formula, theory, remark, formation energy [eV/atom]
amorphous 89WO3·11SnO2, ML-r2SCAN+rVV10, a learned potential made the glass, -2.18
Fe86Cu9Au5 metallic glass, ML-r²SCAN, a learned potential made the glass, 0.14
a-As19Sb51S30, ML-r2SCAN+rVV10, a learned potential made the glass, -0.02
amorphous 44.9La2O3·31.9CaO·23.2GeO2, ML-r2SCAN+rVV10, a learned potential made the glass, -3.29
a-B18Te31Se46S5, ML-r2SCAN+rVV10, a learned potential made the glass, -0.12
a-Si28B48N24 (density 2.158 g/cm³), ML-r2SCAN+rVV10, a learned potential made the glass, -0.18
amorphous 48.9SnO2·13.6In2O3·20.5ZnO·17GeO2, ML-r2SCAN+rVV10, a learned potential made the glass, -1.73
amorphous Te86In7W7 oxide, ML-r2SCAN+rVV10, a learned potential made the glass, -1.24
amorphous 62SiO2·38ZrO2, ML-r2SCAN+rVV10, a learned potential made the glass, -3.19
amorphous 46.2HfO2·22.3Al2O3·17.7Ta2O5·13.8Y2O3, ML-r2SCAN+rVV10, a learned potential made the glass, -3.45
a-C93H7 (density 3.254 g/cm³), ML-r2SCAN+rVV10, a learned potential made the glass, 0.57
a-B0.52Hf0.48O0.696N0.696, ML-r2SCAN+rVV10, a learned potential made the glass, -2.17
amorphous 59.5SiO2·29.7ZnO·8.2WO3·2.6Ga2O3, ML-r2SCAN+rVV10, a learned potential made the glass, -2.53
amorphous Si70Ca16B14 oxide, ML-r2SCAN+rVV10, a learned potential made the glass, -2.97
Fe74Ta13Si13 metallic glass, ML-r²SCAN, a learned potential made the glass, 0.01
amorphous 57.3SnO2·28Ga2O3·5.3Al2O3·9.3ZnO, ML-r2SCAN+rVV10, a learned potential made the glass, -1.94
Co65Sr13B22 metallic glass, ML-r²SCAN, a learned potential made the glass, 0.06
amorphous Co79Zn21 oxide, ML-r2SCAN+rVV10, a learned potential made the glass, -1.56
amorphous 71.1TiO2·20.5Nb2O5·8.4WO3, ML-r2SCAN+rVV10, a learned potential made the glass, -3.04
a-Sb14Te82S4, ML-r2SCAN+rVV10, a learned potential made the glass, 0.08
amorphous As26Sb49Te25, ML-r2SCAN+rVV10, a learned potential made the glass, 0.09
amorphous 51GeO2·49SiO2, ML-r2SCAN+rVV10, a learned potential made the glass, -2.33
amorphous 51MgO·31SnO2·18ZnO, ML-r2SCAN+rVV10, a learned potential made the glass, -2.23
amorphous 50.4Bi2O3·33.1TiO2·16.5SiO2, ML-r2SCAN+rVV10, a learned potential made the glass, -2.02